orthorhombic Sr2GdO5B [#55] by ML-r2SCAN+U => effective mass of electrons 0.77 m_0
orthorhombic Bi2BaO6 [#51] by ML-r²SCAN => hole effective mass m_h* 4.1 m_0
orthorhombic Ni5Al2MgBaAs6 [#44] by ML-r2SCAN+rVV10 => formation energy -0.55 eV atom⁻¹
Sr8Mg5Ga6Rh3Au2 [P4mm] by ML-r²SCAN => formation energy -0.51 eV atom⁻¹
rhombohedral Pr2GeS(10-14) surface [#166] by an ML model of the study of adsorption in HSE06+D4 (starting from r2SCAN's structures) => E_ads(O) from HSE06+D4 -0.95 eV
triclinic AgCa2O3 [#2] by ML-r²SCAN (remark: without LO-TO splitting) => top zone-centre optical mode 523 cm⁻¹
Hf3In/HfO2 by ML-r²SCAN (remark: a learned potential made the glass) => W_sep (unrelaxed) 2.98 J/m²
orthorhombic Ni2CaF6(0 1 0) surface [#60] by ML-r²SCAN => γ_surf 0.75 J/m²
Rh, Fe at infinite dilution by ML-r²SCAN => solution energy relative to the elemental solute -0.39 eV
a-(SiO2)0.387(La2O3)0.173(Ga2O3)0.16(SnO2)0.28 by ML-r2SCAN+rVV10 (remark: a learned potential made the glass) => formation energy -2.69 eV atom⁻¹
Pt(110)/Nb3Pt(100) by ML-r2SCAN+rVV10 (remark: this method failed a lab check) => ideal work of separation (W_sep) 5.88 J/m²
CaSnO3/KTa0.75Nb0.25O3 on KTa0.75Nb0.25O3(001) by an ML model of a dielectric-dependent hybrid + spin-orbit coupling (remark: this method failed a lab check) => VBM of CaSnO3 relative to KTa0.75Nb0.25O3 -0.64 eV
trigonal CeSr6Ba2S9 [#162] by ML-HSE06 => estimated band gap E_g 0.50 eV
amorphous Sb62Sc33Al5 oxide by an ML model of a learned potential => density 4.29 g/cc
monoclinic Cu2GeO5(1 0 -1) surface [#6] by ML-r²SCAN => γ_surf 0.56 J/m²
monoclinic V4MnCuO12 [#5] by ML-HSE06 => estimated band gap E_g 1.92 eV